* HfRuC (Pmn2_1): ML-r2SCAN meta-GGA width of hyperbolic range 0.214 eV